Properties predicted by machine learning for possibly hypothetical materials (not first-principles results).

When InxAl1−xP (x = 0.375)/AlxGa1−xAs (x = 0.5), (001) orientation, at the in-plane lattice constant of InP is calculated with ML-HSE06 + spin-orbit coupling (remark: this method failed a lab check), the electron barrier from the first layer into the second is 0.19 eV.
When InxGa1−xN (x = 0.125)/AlxGa1−xN (x = 0.8125), (0001) orientation, at the in-plane lattice constant of GaN is calculated with ML-HSE06 + spin-orbit coupling (remark: this method failed a lab check), the electron barrier from the first layer into the second is 1.38 eV.
When AlAs/In0.625Al0.0625Ga0.3125As, (110) orientation, at the in-plane lattice constant of In0.3Ga0.7As is calculated with ML-HSE06 + spin-orbit coupling (remark: this method failed a lab check), the electron barrier from the first layer into the second is -0.64 eV.
We ran ML-HSE06 + spin-orbit coupling on InP/Si1−xGex (x = 0.96875), (001) orientation, at the in-plane lattice constant of InP (remark: this method failed a lab check) and found that its electron barrier from the first layer into the second is -0.19 eV.
When Al0.0625Ga0.9375As0.5625Sb0.4375/Zn0.8125Cd0.125Hg0.0625Te, (001) orientation, at the in-plane lattice constant of GaSb is calculated with ML-HSE06 + spin-orbit coupling (remark: this method failed a lab check), the electron barrier from the first layer into the second is 0.85 eV.
We ran ML-HSE06 + spin-orbit coupling on AlAs1−xPx (x = 0.6875)/GaAs1−xPx (x = 0.875), (110) orientation, at the in-plane lattice constant of Ge (remark: this method failed a lab check) and found that its electron barrier from the first layer into the second is 0.25 eV.
When AlAs0.6875Sb0.3125/In0.875Ga0.125As0.375P0.625 on InP(001) is calculated with ML-HSE06 + spin-orbit coupling (remark: this method failed a lab check), the electron barrier from the first layer into the second is -0.64 eV.
When InxGa1−xP (x = 0.625)/InxGa1−xP (x = 0.5), (001) orientation, at the in-plane lattice constant of GaAs is calculated with ML-HSE06 + spin-orbit coupling (remark: this method failed a lab check), the electron barrier from the first layer into the second is 0.14 eV.
When In0.75Al0.25As0.3125P0.125Sb0.5625/InAs1−xPx (x = 0.9375), (110) orientation, at the in-plane lattice constant of InP0.5625Sb0.4375 is calculated with ML-HSE06 + spin-orbit coupling (remark: this method failed a lab check), the electron barrier from the first layer into the second is -0.46 eV.
We ran ML-HSE06 + spin-orbit coupling on InxGa1−xAs (x = 0.5625)/GaAs, (110) orientation, at the in-plane lattice constant of InP (remark: this method failed a lab check) and found that its electron barrier from the first layer into the second is 0.04 eV.
We ran ML-HSE06 + spin-orbit coupling on In0.25Al0.5625Ga0.1875As/In0.375Al0.5625Ga0.0625As0.125P0.875, (001) orientation, at the in-plane lattice constant of GaP (remark: this method failed a lab check) and found that its electron barrier from the first layer into the second is -0.10 eV.
When CdxMg1−xTe (x = 0.75)/HgxCd1−xTe (x = 0.5625), (001) orientation, at the in-plane lattice constant of CdTe is calculated with ML-HSE06 + spin-orbit coupling (remark: this method failed a lab check), the electron barrier from the first layer into the second is -0.90 eV.
When InP/In0.3125Al0.6875As0.625P0.375 on Zn0.625Cd0.375Se(001) is calculated with ML-HSE06 + spin-orbit coupling (remark: this method failed a lab check), the electron barrier from the first layer into the second is 0.43 eV.
When Al0.5625Ga0.4375As0.625P0.375/In0.4375Al0.5625As0.375P0.625, (110) orientation, at the in-plane lattice constant of GaAs0.4375Sb0.5625 is calculated with ML-HSE06 + spin-orbit coupling (remark: this method failed a lab check), the electron barrier from the first layer into the second is 0.14 eV.
When In0.9375Al0.0625As0.875Sb0.125/In0.5Al0.5As on Si0.25Ge0.75(110) is calculated with ML-HSE06 + spin-orbit coupling (remark: this method failed a lab check), the electron barrier from the first layer into the second is 0.60 eV.
We ran ML-HSE06 + spin-orbit coupling on GaAs1−xPx (x = 0.4375)/AlAs, (001) orientation, at the in-plane lattice constant of GaAs0.1875P0.8125 (remark: this method failed a lab check) and found that its electron barrier from the first layer into the second is -0.54 eV.
We ran ML-HSE06 + spin-orbit coupling on GaAs1−xSbx (x = 0.625)/InxGa1−xAs (x = 0.4375), (001) orientation, at the in-plane lattice constant of GaAs0.375Sb0.625 (remark: this method failed a lab check) and found that its electron barrier from the first layer into the second is -0.48 eV.
When In0.125Al0.375Ga0.5N/Mg0.125Cd0.0625Zn0.8125O, (0001) orientation, at the in-plane lattice constant of ZnO is calculated with ML-HSE06 + spin-orbit coupling (remark: this method failed a lab check), the electron barrier from the first layer into the second is -0.41 eV.
When In0.625Ga0.375As0.9375P0.0625/In0.1875Ga0.8125As0.25Sb0.75, (001) orientation, at the in-plane lattice constant of InP is calculated with ML-HSE06 + spin-orbit coupling (remark: this method failed a lab check), the electron barrier from the first layer into the second is 0.58 eV.
When InAs/GaP1−xSbx (x = 0.3125), (001) orientation, at the in-plane lattice constant of Si0.25Ge0.75 is calculated with ML-HSE06 + spin-orbit coupling (remark: this method failed a lab check), the electron barrier from the first layer into the second is 0.89 eV.
We ran ML-HSE06 + spin-orbit coupling on AlAs1−xSbx (x = 0.125)/InxGa1−xP (x = 0.6875), (001) orientation, at the in-plane lattice constant of InP (remark: this method failed a lab check) and found that its electron barrier from the first layer into the second is -0.28 eV.
We ran ML-HSE06 + spin-orbit coupling on AlxGa1−xAs (x = 0.6875)/In0.875Al0.125As0.1875P0.8125, (001) orientation, at the in-plane lattice constant of InP (remark: this method failed a lab check) and found that its electron barrier from the first layer into the second is -0.35 eV.
We ran ML-HSE06 + spin-orbit coupling on Al0.0625Ga0.9375As0.4375Sb0.5625/CdS1−xTex (x = 0.6875), (001) orientation, at the in-plane lattice constant of Zn0.5Cd0.5Se (remark: this method failed a lab check) and found that its electron barrier from the first layer into the second is -0.23 eV.
When AlP/In0.1875Al0.75Ga0.0625Sb, (001) orientation, at the in-plane lattice constant of GaAs is calculated with ML-HSE06 + spin-orbit coupling (remark: this method failed a lab check), the electron barrier from the first layer into the second is 0.22 eV.
We ran ML-HSE06 + spin-orbit coupling on AlAs/InAs1−xPx (x = 0.75), (001) orientation, at the in-plane lattice constant of GaSb (remark: this method failed a lab check) and found that its electron barrier from the first layer into the second is -0.45 eV.
We ran ML-HSE06 + spin-orbit coupling on ZnO/InxAl1−xN (x = 0.0625), (10−10) orientation, at the in-plane lattice constant of GaN (remark: this method failed a lab check) and found that its electron barrier from the first layer into the second is 1.22 eV.
We ran ML-HSE06 + spin-orbit coupling on Ge/Zn0.3125Mg0.6875S0.8125Te0.1875, (110) orientation, at the in-plane lattice constant of In0.3125Ga0.6875As (remark: this method failed a lab check) and found that its electron barrier from the first layer into the second is 0.56 eV.
We ran ML-HSE06 + spin-orbit coupling on In0.75Al0.25As0.3125P0.125Sb0.5625/MgTe, (001) orientation, at the in-plane lattice constant of CdTe (remark: this method failed a lab check) and found that its electron barrier from the first layer into the second is 1.41 eV.
We ran ML-HSE06 + spin-orbit coupling on Hg0.5625Cd0.4375S0.25Se0.75/HgxCd1−xTe (x = 0.1875), (001) orientation, at the in-plane lattice constant of ZnTe (remark: this method failed a lab check) and found that its electron barrier from the first layer into the second is 1.04 eV.
When In0.3125Al0.5Ga0.1875N/AlN, (0001) orientation, at the in-plane lattice constant of ZnO is calculated with ML-HSE06 + spin-orbit coupling (remark: this method failed a lab check), the electron barrier from the first layer into the second is 1.59 eV.
We ran ML-HSE06 + spin-orbit coupling on In0.5625Al0.1875Ga0.25As/Al0.375Ga0.625As0.875Sb0.125, (001) orientation, at the in-plane lattice constant of In0.5Ga0.5As (remark: this method failed a lab check) and found that its electron barrier from the first layer into the second is 0.41 eV.
When InxGa1−xAs (x = 0.375)/In0.1875Al0.8125As0.6875Sb0.3125, (110) orientation, at the in-plane lattice constant of InP is calculated with ML-HSE06 + spin-orbit coupling (remark: this method failed a lab check), the electron barrier from the first layer into the second is 0.96 eV.